ML estimates for possibly hypothetical materials:

Task: estimate the ML-RPBE result for a (0001) slab of K4Cu7Ge2 in R-3m, rhombohedral.
Answer: RPBE-calculated oxygen adsorption energy ΔE_O* -0.11 eV

Q: What does ML-r2SCAN+U give for K2NiF6 in Fm-3m?
A: The ΔEf is -2.42 eV per atom.